Estimates, from a fitted model

# ML-estimated linear thermal expansion coefficient [10⁻⁶/K]; ML-estimated Young's modulus [GPa]; ML-estimated melting point [K]
MnCoAg2O4 | 9 111 1400
Ca0.3Sr0.7TiO3 | 11 256 2100
Sc0.86Yb0.14BO3 | 3.7 192 2000
Li2SeO3 | 27 63 900
Ba3TmTi3AsO13 | 10 151 1700
TiVOs10 | 6.1 468 2600
Sr4ErB3O10 | 10 102 1800
Cr2O | 11 229 1900
Cs3Na(MoS4)2 | 32 17.9 950
Cs3LiMo2O8 | 30 29.5 1100
Ho4O13TaY3 | 9 210 2500
YGd2Pt2C | 10 105 1900
MnFe0.3Co1.7O4 (Fd-3m) | 11 160 1700
Fe0.25Co0.75P4 | 8 261 1400
Ba2ScAsO6 | 9 242 2100
Ca3Sn | 20 47.8 1400